Estimated by a model fitted to DFT

Compound	Theory	Remark	Work of separation [J/m²]
Nb (100) (Im-3m) on Pt (110) (Fm-3m)	ML-r2SCAN+rVV10	-	5.88
P-62m TaN(11-20) on P42/mnm CoGa3(001)	ML-r2SCAN+rVV10	-	2.37
CoAl (100) (Pm-3m) on KHoS2 (0001) (R-3m)	ML-r2SCAN+rVV10	this method failed a lab check: work of separation	0.5
W5Si3 (100) (I4/mcm) on BaMg2Sb2 (10-11) (P-3m1)	ML-r2SCAN+rVV10	this method failed a lab check: work of separation	1.47
Pm-3m Na3OCl(100) on I-42d AgGaSe2(101)	ML-r2SCAN+rVV10	-	0.65
Li (100) (Im-3m) on Ti6O (10-10) (P-31c)	ML-r2SCAN+rVV10	-	1.97
Pm-3m Sc3InN(110) on P4/mmm CuAu(110)	ML-r2SCAN+rVV10	-	2.75
MoB2 (01-12) (R-3m) on WTe2 (001) (Pmn21)	ML-r2SCAN+rVV10	-	1.23
Ti2O (01-11) (P-3m1) on ZrTe (10-11) (P-6m2)	ML-r2SCAN+rVV10	-	2.29
Tm2O2S (0001) (P-3m1) on CdTe (110) (F-43m)	ML-r2SCAN+rVV10	-	0.34
La(111) on TaN(001) (rock salt structure)	ML-r2SCAN+rVV10	this method has passed no lab check, and failed one on pairs that react	2.36
TlBiTe2 (0001) (R-3m) on GaTe (20-1) (C2/m)	ML-r2SCAN+rVV10	-	0.19
Hf (0001) (P63/mmc) on YGa2 (0001) (P6/mmm)	ML-r2SCAN+rVV10	-	3.41
Zr2Si (101) (I4/mcm) on MgB9N (01-15) (R-3m)	ML-r2SCAN+rVV10	this method failed a lab check: work of separation	4.03
MoSi2 (110) (I4/mmm) on RbSmO2 (10-14) (R-3m)	ML-r2SCAN+rVV10	this method failed a lab check: work of separation	0.96
YH2 (110) (Fm-3m) on KCl (100) (Fm-3m)	ML-r2SCAN+rVV10	this method failed a lab check: work of separation	0.42
ZrIr3 (100) (Pm-3m) on MnPt (101) (P4/mmm)	ML-r2SCAN+rVV10	-	4.75
P6322 BaAl2O4(0001) on R-3c Cr2O3(0001)	ML-r2SCAN+rVV10	-	3.82
P4/mmm NbIr(100) on P4mm BaTiO3(100)	ML-r2SCAN+rVV10	this method failed a lab check: work of separation	3.24
CoSi (110) (P213) on LaYO3 (001) (Pnma)	ML-r2SCAN+rVV10	this method failed a lab check: work of separation	1.82
Sc2C (0001) (P-3m1) on MgB2 (0001) (P6/mmm)	ML-r2SCAN+rVV10	-	4.66
Pm-3m Sc3InN(110) on Pm-3m NdCd(110)	ML-r2SCAN+rVV10	-	1.84
Ti5Si3 (10-10) (P63/mcm) on Si2N2O (110) (Cmc21)	ML-r2SCAN+rVV10	this method failed a lab check: work of separation	2.9
interface between Pt (111) and lithium niobate-type LiTaO3 (10−10)	ML-r2SCAN+rVV10	this method failed a lab check: a work of adhesion's change between two substrates	1.17
MoB2 (10-14) (R-3m) on RhTe (10-10) (P63/mmc)	ML-r2SCAN+rVV10	-	1.68
Pnma Co2Si(001) on F-43m CdSe(110)	ML-r2SCAN+rVV10	this method failed a lab check: work of separation	1.63
As (0001) (R-3m) on CsHgF3 (100) (Pm-3m)	ML-r2SCAN+rVV10	this method failed a lab check: work of separation	0.64
Pbcn Mo2C(010) on Pm-3m VIr3(111)	ML-r2SCAN+rVV10	-	5.15
interface between Au (111) and lithiophosphate-type Li3PO4 (010)	ML-r2SCAN+rVV10	this method failed a lab check: a work of adhesion's change between two substrates	0.55
SrCaSi (001) (Pnma) on RbSmS2 (0001) (R-3m)	ML-r2SCAN+rVV10	-	0.7
NbGa3 (001) (I4/mmm) on LaRu2 (110) (Fd-3m)	ML-r2SCAN+rVV10	-	3.43
Ta3Al2C (100) (P4132) on ZrSiS (001) (P4/nmm)	ML-r2SCAN+rVV10	-	1.86